Estimates from a network trained on simulations (not calculations).

Ca3Al2Si3Ni22O48 (space group C2/c) by ML-r²SCAN+U (remark: without LO-TO splitting) -> highest zone-center phonon frequency 857 cm⁻¹
monolayer PtTe2 on NbC(100) by ML-r²SCAN+rVV10 -> unrelaxed work of separation 0.9 J/m²
NiCr₃Ru₄(LuO₃)₈ (space group P1) by ML-DFT (r2SCAN) -> shear modulus 81 GPa
TiS₃ monolayer contacted by PdTe₂ by ML-r²SCAN+rVV10 with HSE06 band edges (remark: this method failed a lab check) -> electron barrier 0.3 eV